Machine-learning estimates for possibly hypothetical materials (not simulated directly):

amorphous Si78Ge22 oxynitride with 32% N | ML-r2SCAN (remark: a learned potential made the glass) | estimated gap with tail states 3.1 eV
62MgO-16.5Al₂O₃-10.1Ta₂O₅-11.4SiO₂ glass (mol%) | ML-HSE06 (remark: a learned potential made the glass) | estimated gap with tail states 5.1 eV
Si₀.₅₆Al₀.₃₃Y₀.₀₇Ta₀.₀₄O₁.₆₆₁N₀.₁₀₆ glass | ML-HSE06 (remark: a learned potential made the glass) | estimated gap with tail states 5.0 eV
79SiO₂-21SrO glass (mol%) | ML-r2SCAN (remark: a learned potential made the glass) | estimated gap with tail states 4.3 eV
amorphous Y59Si28Al8Ta5 oxide | ML-r2SCAN (remark: a learned potential made the glass) | estimated gap with tail states 4.4 eV
62.4MgO-15.6La₂O₃-10.4TiO₂-11.6SiO₂ glass (mol%) | ML-r2SCAN (remark: a learned potential made the glass) | estimated gap with tail states 3.6 eV
As₃₃Si₁₃Se₅₄ glass | ML-HSE06 (remark: a learned potential made the glass) | estimated gap without tail states 2.4 eV
40.8Al₂O₃-40SiO₂-19.2La₂O₃ glass (mol%) | ML-HSE06 (remark: a learned potential made the glass) | estimated gap with tail states 5.5 eV
As₃₆Si₆S₄₈Se₁₀ glass | ML-r2SCAN+D3 (remark: a learned potential made the glass) | estimated gap without tail states 2.1 eV
Ti₀.₅₉Si₀.₂₅La₀.₁₆O₁.₆₂N₀.₂ glass | ML-HSE06 (remark: a learned potential made the glass) | estimated gap with tail states 3.6 eV
As₄₀Ge₁₅Ga₁₁Po₃₄ glass | ML-HSE06 (remark: a learned potential made the glass) | estimated gap without tail states 1.4 eV
48.7SiO₂-45.5BaO-5.8Sc₂O₃ glass (mol%) | ML-HSE06 (remark: a learned potential made the glass) | estimated gap with tail states 5.3 eV
amorphous Ge61Y31Ta8 oxide | ML-r2SCAN (remark: a learned potential made the glass) | estimated gap with tail states 3.8 eV
amorphous As65Sc35 oxynitride with 23% N | ML-r2SCAN (remark: a learned potential made the glass) | estimated gap with tail states 2.8 eV
amorphous Al73Sc27 oxide | ML-HSE06 (remark: a learned potential made the glass) | estimated gap with tail states 5.3 eV
amorphous Si90Ta5Y5 oxide | ML-HSE06 (remark: a learned potential made the glass) | estimated gap with tail states 5.9 eV
amorphous Sb29Ge12Te54Se5 | ML-r2SCAN+D3 (remark: a learned potential made the glass) | estimated gap without tail states 1.0 eV
amorphous V61Si29Ta10 oxynitride with 8% N | ML-r2SCAN (remark: a learned potential made the glass) | estimated gap with tail states 2.3 eV
Sb₂₈Te₇₂ glass | ML-r2SCAN+D3 (remark: a learned potential made the glass) | estimated gap without tail states 0.9 eV
Ge₀.₈₁Ta₀.₁₉O₁.₆₈₄N₀.₂₇₄ glass | ML-HSE06 (remark: a learned potential made the glass) | estimated gap with tail states 3.8 eV
58.2SiO₂-22Y₂O₃-19.9La₂O₃ glass (mol%) | ML-HSE06 (remark: a learned potential made the glass) | estimated gap with tail states 5.6 eV
Te₃₆Ga₇Si₆Se₅₁ glass | ML-r2SCAN+D3 (remark: a learned potential made the glass) | estimated gap without tail states 1.2 eV
Sb₃₀In₁₃S₅₇ glass | ML-HSE06 (remark: a learned potential made the glass) | estimated gap without tail states 2.1 eV
29.9Y₂O₃-36.4TiO₂-33.8SiO₂ glass (mol%) | ML-r2SCAN (remark: a learned potential made the glass) | estimated gap with tail states 3.4 eV
77.3SiO₂-17.8Al₂O₃-4.9Sc₂O₃ glass (mol%) | ML-r2SCAN (remark: a learned potential made the glass) | estimated gap with tail states 4.4 eV
33.3SiO₂-32.2MgO-23.3SrO-11.1Al₂O₃ glass (mol%) | ML-r2SCAN (remark: a learned potential made the glass) | estimated gap with tail states 4.1 eV
amorphous Al52Si37Mg11 oxide | ML-HSE06 (remark: a learned potential made the glass) | estimated gap with tail states 5.5 eV
amorphous Si75Mg25 oxide | ML-r2SCAN (remark: a learned potential made the glass) | estimated gap with tail states 4.5 eV
amorphous Ge39Al31Ti30 oxide | ML-r2SCAN (remark: a learned potential made the glass) | estimated gap with tail states 3.2 eV
amorphous La52As42Y6 oxide | ML-HSE06 (remark: a learned potential made the glass) | estimated gap with tail states 5.0 eV
Si₀.₇₃Al₀.₂₂Ta₀.₀₅O₁.₃₄₆N₀.₃₈ glass | ML-HSE06 (remark: a learned potential made the glass) | estimated gap with tail states 4.4 eV
amorphous Ti53Sr32Si15 oxide | ML-r2SCAN (remark: a learned potential made the glass) | estimated gap with tail states 3.3 eV